Neural-network predictions (not simulated directly)

| compound | symmetry | system | method | result |
|---|---|---|---|---|
| film of LiAlSi (100) on AlInAs<sub>2</sub> (001) [zincblende (100)] | - | - | ML-r2SCAN+rVV10 with HSE06 band edges | VBO (LiAlSi relative to AlInAs<sub>2</sub>) 0.73 eV |
| orthorhombic TaMoGe2Sb2 (001) | Pmma, No. 51 | - | ML-RPBE | ΔE_H (RPBE) -0.06 eV |
| TiNi<sub>5</sub>C<sub>4</sub> (titanium nickel carbide) | C2/m | (11-2) facet | an ML model of the study of adsorption in HSE06+D4 (starting from r2SCAN's structures) | H* adsorption energy ΔE<sub>ads</sub> (hybrid DFT, HSE06+D4) -0.86 eV |
| Ba<sub>2</sub>YScTe<sub>5</sub> (barium yttrium scandium telluride) | Cmc2<sub>1</sub> | - | ML-r2SCAN and r2SCAN+rVV10 | static dielectric constant 15.5 |